# Neural-network predictions for materials that may not exist

When the Mg self-interstitial in Mg₂ZnN₂ (I4/mmm, No. 139) is calculated with ML-r²SCAN with HSE06 band edges (remark: further charges may be stable), the transition level above valence band (+1/0) is 1.38 eV.

When interstitial Bi in CsZnBi (Cmcm) is calculated with ML-r²SCAN+rVV10 with HSE06 band edges (remark: further charges may be stable), the transition level above valence band (+1/0) is 0.26 eV.

We ran ML-DD-RSH-CAM on C incorporated on the O sublattice in SrBe₆ON₄ (C2/c, No. 15) (remark: further charges may be stable) and found that its transition level above valence band (+1/0) is 1.71 eV.

We ran ML-HSE06 on C on O's site in BaO2 (I4/mmm) (remark: further charges may be stable) and found that its transition level above valence band (+1/0) is 1.24 eV.